Task: estimate the ML-DFT-r2SCAN result for Al₆ScP₇ (P6₃) (remark: without LO-TO splitting).
Answer: top optical phonon 469 cm-1

Task: estimate the ML model of a dielectric-dependent hybrid+SOC result for a CaZr₀.₂₅Sn₀.₇₅O₃/potassium niobate heterostructure on PrLuO₃(001) (remark: this method failed a lab check).
Answer: electron barrier from the first layer into the second -1.6 eV

Task: estimate the ML-DFT-r2SCAN result for AuRhMg(11-1) surface (Cm).
Answer: surface energy 1.4 J/m2

Task: estimate the ML-DFT-r2SCAN result for Ga₄Al₈Mg₃Se₂₁ (P-1) (remark: without LO-TO splitting).
Answer: top optical phonon 410 cm-1